Estimated by a model fitted to DFT

* monoclinic HfO2 (P2_1/c), Ca substituting for Hf complexed with Be substituting for Hf: estimated HSE06 binding energy of the complex (Be_{Hf}⁻ + Ca_{Hf}⁰ -> (Be_{Hf}–Ca_{Hf})⁻, energy cost of separating the pair) 1.77 eV